Approximate values from a learned model for possibly hypothetical materials (not first-principles results):

| crystal | symmetry | case | theory | remark | result |
|---|---|---|---|---|---|
| orthorhombic CrBiO3 | - | neutral missing Bi atom (v_Bi), Bi-rich | ML-r2SCAN+U | - | defect formation enthalpy ΔHf 3.93 eV |
| Ba2Te3 | P-1, triclinic | missing Ba atom (v_Ba) | ML-r2SCAN with HSE06 band edges | further charges may be stable | (0/−1) acceptor level above the valence band 0.54 eV |
| Al4Sr3Ni | P4/mmm, tetragonal | - | ML-r²SCAN | - | modulus of rigidity 25.3 GPa |
| monolayer MoS2 on Cd(0001) | - | - | ML-r2SCAN+rVV10 with HSE06 band edges | this method failed a lab check | n-type Schottky barrier height 0.23 eV |
| non-crystalline Al0.67Si0.17P0.16O1.745 | - | - | ML-r2SCAN+rVV10 | a learned potential made the glass | energy of formation -3.02 eV/atom |
| Ag2SiO3 | P21/c | - | ML-r²SCAN | - | modulus of rigidity 18.8 GPa |
| non-crystalline Si0.12Se0.88 | - | - | an ML model of a learned potential | - | ρ 3.73 g/cc |
| HgIr2Ca2 | Cmmm, orthorhombic | (010) slab | ML-r²SCAN | - | Ead of Cl using r²SCAN -2.40 eV |
| hexagonal CdS (11-20)/InAs (110) interface, coincidence cell 3 | - | - | ML-r2SCAN+rVV10 with HSE06 band edges | - | valence band offset (film relative to the substrate) -1.30 eV |
| PbS | Pnma, orthorhombic | missing S atom (v_S) | ML-HSE06 | further charges may be stable | (0/−1) acceptor level above the valence band 1.40 eV |
| CoSnTa2O8 | C2/c | - | ML-HSE06 | - | ε_inf 4.45 |
| Al8Pd6Mg | R-3, rhombohedral | - | ML-r²SCAN | - | formation energy from the elements -0.77 eV/atom |
| ThTlS2Br | P2_1/m, monoclinic | - | ML-r2SCAN+rVV10 | - | formation energy from the elements -1.67 eV/atom |
| Ga (010) on Ta3N5 (110) (pseudobrookite type) | - | - | ML-r2SCAN+rVV10 | this method failed a lab check | ideal work of separation 1.22 J m-2 |
| Zr2PtBa4O10 | Cmce, orthorhombic | - | ML-r²SCAN | - | average electron effective mass 1.97 m_e |
| C | P6_3/mmc, hexagonal | dilute solid solution of zinc | ML-r2SCAN+rVV10 | - | enthalpy of solution from the pure element 6.96 eV |
| monolayer arsenene on Pb(110) | - | - | ML-r2SCAN+rVV10 | - | unrelaxed interfacial cleavage energy 0.42 J m-2 |
| Hf5Ga3/c-BN (001) metal-semiconductor junction | - | - | ML-r2SCAN with HSE06 band edges | this method failed a lab check | n-type Schottky barrier height 3.01 eV |
| IrSnKS4 | Imma, orthorhombic | (301) slab, from the bulk band edges | ML-r²SCAN | - | ionization potential (IP) 4.83 eV |
| VNi2/CdZnTe2 (001) metal-semiconductor junction | - | - | ML-r²SCAN | - | energy per unit interface area 1.22 J m-2 |
| crystalline NiWC2/a-HfSiO4 stack | - | - | ML-r²SCAN | a learned potential made the glass; this method failed a lab check | effective workfunction Φ_eff 4.82 eV |
| crystalline WYN2/a-HfO2 stack, with 2 interfacial O atoms per nm² | - | - | ML-r²SCAN | a learned potential made the glass; this method failed a lab check | effective workfunction Φ_eff 3.70 eV |
| W3Al/a-Al2O3 stack | - | - | ML-r²SCAN | a learned potential made the glass; this method failed a lab check | effective workfunction Φ_eff 3.87 eV |
| SrHfO3 (010)/GaAs (110) interface | - | - | ML-r2SCAN+rVV10 with HSE06 band edges | - | valence band offset (film relative to the substrate) -2.84 eV |